Machine-learning estimates, not calculations

We ran ML-r2SCAN+rVV10 on a film of Ti(0001) on NdCd(111) and found that its work of separation is 2.77 J/m².

We ran ML-r2SCAN+rVV10 on a film of TaON(100) on K3OI(110) and found that its work of separation is 0.53 J/m².

When Pm-3m LaCd(111) on P4mm BaTiO3(100) is calculated with ML-r2SCAN+rVV10 (remark: this method failed a lab check: work of separation), the work of separation is 2.75 J/m².

We ran ML-r2SCAN+rVV10 on a film of Ti2GaN(0001) on In(001) and found that its work of separation is 3.06 J/m².

We ran ML-r2SCAN+rVV10 on a film of CdSiAs2(110) on RbDyO2(10-11) and found that its work of separation is 0.85 J/m².

When a film of NdMg2(111) on InS(101) is calculated with ML-r2SCAN+rVV10 (remark: this method failed a lab check: work of separation), the work of separation is 2.23 J/m².

When a film of TmIn3(110) on Hf2Te(100) is calculated with ML-r2SCAN+rVV10, the work of separation is 1.49 J/m².

We ran ML-r2SCAN+rVV10 on a film of SrPd5(10-10) on Ti3O(0001) and found that its work of separation is 5.12 J/m².